Calculated results with some random noise added

β-Si3N4 (#176), O-C pair (O_i–C_N) by approximate HSE06 → charge-state transition level (+/0) referenced to the VBM 1.44 eV
h-BN (P63/mmc), C on N's site next to C on N's site by approximate HSE06 → charge-state transition level (+/0) referenced to the VBM -0.23 eV
monoclinic ZrO2, F-Cl pair (FO–ClO) by approximate HSE06 → charge-state transition level (0/2-) referenced to the VBM 4.83 eV
rutile SnO2, Sn vacancy (VSn) by approximate HSE06 (remark: the host may rearrange around v_Sn(-1); v_Sn can rearrange into a lower defect) → charge-state transition level (-/3-) referenced to the VBM 2.65 eV
alpha-quartz SiO2 (P3221), As on Si's site next to a vacancy of O by approximate HSE06 (remark: the host may rearrange around As_Si–v_O(+1)) → charge-state transition level (+/0) referenced to the VBM 4.86 eV
4H-SiC (P63mc), Cl on C's site next to Ti on Si's site by approximate HSE06 → charge-state transition level (+/0) referenced to the VBM 2.58 eV
zinc-blende Si0.5Ge0.5 (#216), O-B pair (O_i–B_Si), ordered alloy phase by approximate HSE06 (remark: at or just beyond a band edge in HSE06) → charge-state transition level (+/-) referenced to the VBM 0.34 eV
β-Ga2O3, Mg-C pair (MgGa–CO) by approximate HSE06 (remark: the host may rearrange around C_O–Mg_Ga(+1)) → charge-state transition level (2+/+) referenced to the VBM 2.52 eV
ZnO, Cu-Cl pair (CuZn–ClO) by approximate HSE06 → charge-state transition level (+/0) referenced to the VBM 2.11 eV
Si, P-Au pair (PSi–AuSi) by approximate HSE06 → acceptor ionization energy (0/-) 1.17 eV
InGaZnO4 (P2/m), vacancy of In next to interstitial H, an ordered alloy by approximate HSE06 (remark: v_In–H_i(+2) can rearrange into a lower defect; the host may rearrange around v_In–H_i(+2); the host may rearrange around v_In–H_i(+1)) → charge-state transition level (2+/+) referenced to the VBM -0.42 eV
diamond (C), Sn-Si pair (SnC–SiC) by approximate HSE06 (remark: Si_C–Sn_C(-2) may not be converged) → charge-state transition level (0/2-) referenced to the VBM 4.05 eV
sapphire (Al2O3), vacancy-Y pair (VO–YAl) by approximate HSE06 → charge-state transition level (-/2-) referenced to the VBM 7.72 eV